Sn2GaLi in P2_12_12_1 was studied in ML-TASK, where its predicted energy band gap equals 0.79 eV.